Estimated by a model fitted to DFT

With surrogate r2SCAN, we obtain for As in interstitial configuration, q = +1 in CaF2 (space group Fm-3m) (fluorite-type) a migration energy of 1.14 eV.

Calculations on Cu in interstitial configuration in charge state 0 in HfSiO4 (space group I41/amd) (zircon-type) with estimated r2SCAN yield a long-range migration barrier of 0.16 eV.

Calculations on H_i carrying total charge -1 in β-Ga2O3 with ML-predicted r2SCAN yield a migration barrier of 0.9 eV.

With ML-r2SCAN, we obtain for the +3 state of interstitial La atoms in Cu2O (space group Pn-3m) (cuprite) a hopping barrier for long-range diffusion of 0.83 eV.